* crystalline HfMoC2 in contact with a-SiO2: ML-r²SCAN (remark: a learned potential made the glass) unrelaxed work of separation 1.02 J/m²
* Ti2Si2Os3Ru (Fm-3m), (001) slab: ML-RPBE adsorption energy of C by RPBE 1.54 eV